Estimated by a model fitted to DFT

[ML-estimated r²SCAN+rVV10] B2 TbMg (100) on an orthorhombic ZrPtGe (001) substrate: work of separation = 3.24 J/m²
[ML-estimated r²SCAN+rVV10] cubic Mg₂Sn (111) on a cubic ZnSe (111)B substrate: work of separation = 1.25 J/m²
[ML-estimated r²SCAN+rVV10] cubic CoAl (100) on a cubic ScSb (100) substrate: work of separation = 3.33 J/m²
[ML-estimated r²SCAN+rVV10] tetragonal Nb₄O₅ (201) on a β-Ag₂MoO₄ (111) substrate (remark: this method failed a lab check: work of separation): work of separation = 1.68 J/m²
[ML-estimated r²SCAN+rVV10] P4/nmm BaZrN2(001) on P63/mmc YCuO2(11-20): work of separation = 1.38 J/m²
[ML-estimated r²SCAN+rVV10] I4/mmm Bi2O2Te(103) on Cmcm Sr2Ta2O7(010): work of separation = 0.58 J/m²
[ML-estimated r²SCAN+rVV10] rhombohedral Ni₃S₂ (101̄1) on a cubic BeS (110) substrate (remark: this method failed a lab check: work of separation): work of separation = 0.4 J/m²
[ML-estimated r²SCAN+rVV10] bcc Nb (111) on a hexagonal Ti₂AlC (0001) substrate: work of separation = 3.83 J/m²
[ML-estimated r²SCAN+rVV10] hcp Os (101̄0) on a hexagonal Co (101̄0) substrate: work of separation = 4.71 J/m²
[ML-estimated r²SCAN+rVV10] Fm-3m CoSi2(110) on P-3m1 MgI2(0001) (remark: this method failed a lab check: work of separation): work of separation = 0.35 J/m²
[ML-estimated r²SCAN+rVV10] CuZn (110)/zircon-structured HfSiO₄ (100) (remark: this method failed a lab check: a work of adhesion's change between two substrates): work of separation = 0.82 J/m²
[ML-estimated r²SCAN+rVV10] hexagonal Ti₅Si₃ (101̄0) on a monoclinic Ta₆S (101̄) substrate: work of separation = 4.27 J/m²
[ML-estimated r²SCAN+rVV10] tetragonal Nb₄N₅ (001) on a cubic RuAl (100) substrate: work of separation = 3.77 J/m²
[ML-estimated r²SCAN+rVV10] P21/m TaS3(10-2) on Cmcm SrSn(010): work of separation = 0.76 J/m²
[ML-estimated r²SCAN+rVV10] MAX-phase Ti₂GaN (0001) on a tetragonal TiAl (001) substrate: work of separation = 4.47 J/m²
[ML-estimated r²SCAN+rVV10] I4/mmm HfH2(101) on R-3m PtCoO2(01-12): work of separation = 2.98 J/m²
[ML-estimated r²SCAN+rVV10] Fm-3m LaBi(100) on F-43m ZnTe(110) (remark: this method failed a lab check: work of separation): work of separation = 0.46 J/m²
[ML-estimated r²SCAN+rVV10] cubic CoGa (110) on a monoclinic As₂Te₃ (100) substrate (remark: this method failed a lab check: work of separation): work of separation = 0.8 J/m²
[ML-estimated r²SCAN+rVV10] TaN (112̄0) [P6̄2m] on a tetragonal AgInSe₂ (110) substrate (remark: this method failed a lab check: work of separation): work of separation = 0.59 J/m²
[ML-estimated r²SCAN+rVV10] Fm-3m Be2C(111) on I-42m Cu2CdSiTe4(103): work of separation = 0.58 J/m²
[ML-estimated r²SCAN+rVV10] Zn (0001)/Si₃N₄ (101̄0) (α-silicon nitride type) (remark: this method failed its lab check): work of separation = 1.68 J/m²
[ML-estimated r²SCAN+rVV10] P6222 CrSi2(10-10) on F-43m CdTe(100): work of separation = 1.39 J/m²
[ML-estimated r²SCAN+rVV10] trigonal Sb₂Te (0001) on a cubic ScSe (100) substrate: work of separation = 0.69 J/m²
[ML-estimated r²SCAN+rVV10] rock-salt LiI (100) on a TiO₂ (100) [P4₂/mnm] substrate: work of separation = 0.28 J/m²
[ML-estimated r²SCAN+rVV10] hexagonal TaS₂ (0001) on a hexagonal CuS (0001) substrate: work of separation = 1.01 J/m²
[ML-estimated r²SCAN+rVV10] P4/nmm BiOBr(001) on Fm-3m RbF(100): work of separation = 0.22 J/m²
[ML-estimated r²SCAN+rVV10] tetragonal Nb₃B₂ (111) on a cubic HfB₁₂ (111) substrate: work of separation = 5.71 J/m²
[ML-estimated r²SCAN+rVV10] fcc Co (110) on a monoclinic SrBi₂O₄ (100) substrate (remark: this method failed a lab check: work of separation): work of separation = 1.22 J/m²
[ML-estimated r²SCAN+rVV10] Pm-3m Ni3Si(100) on Pbam Pb3O4(100) (remark: this method failed a lab check: work of separation): work of separation = 2.39 J/m²
[ML-estimated r²SCAN+rVV10] orthorhombic Ir₂Si (001) on a rhombohedral KErTe₂ (101̄4) substrate (remark: this method failed a lab check: work of separation): work of separation = 1.4 J/m²
[ML-estimated r²SCAN+rVV10] Ti (0001)/rock salt-structured KCl (001) (remark: this method failed a lab check: a work of adhesion's change between two substrates): work of separation = 0.53 J/m²
[ML-estimated r²SCAN+rVV10] cubic FeCo (110) on a monoclinic MgV₂O₆ (101̄) substrate (remark: this method failed a lab check: work of separation): work of separation = 1.69 J/m²